| Formula | Symmetry | Functional | Result |
|---|---|---|---|
| C₈H₁₀K₂O₁₀ | P2₁/c | ML-r2SCAN | r2SCAN high-frequency relative permittivity 2.39 |
| K₃Li₁₂NaO₁₆Si₄ | I4/m | ML-r2SCAN | r2SCAN high-frequency relative permittivity 2.56 |
| KLi₂O₈Rb₃Ta₂ | R3 | ML-PBE0 | ε_inf 2.46 |
| Lu₂O₄Zn | Pmc2₁ | ML-r2SCAN | ε_inf 3.99 |